Estimated by a model fitted to DFT

crystal, functional, remark, work of separation W_sep [J m⁻²]
LiGa(111) grown on GaS(0001), estimated r²SCAN+rVV10, this method failed a lab check: work of separation, 0.4
Ti2O(01-11) grown on NaInSe2(10-14), estimated r²SCAN+rVV10, this method failed a lab check: work of separation, 1.8
Mg(10-10) grown on YB12(111), estimated r²SCAN+rVV10, -, 3.9
LaMg(110) grown on SrHfO3(001), estimated r²SCAN+rVV10, this method failed a lab check: work of separation, 2
Na(100) grown on GdSb(100), estimated r²SCAN+rVV10, -, 0.9
P-3m1 Ag2F(10-10) on Cmcm Zr3AlN(021), estimated r²SCAN+rVV10, -, 3.5
Cu3TaSe4(100) grown on ZnGa2Se4(100), estimated r²SCAN+rVV10, -, 0.4
Ti4O5(100) grown on CaWO4(101), estimated r²SCAN+rVV10, this method failed a lab check: work of separation, 1.1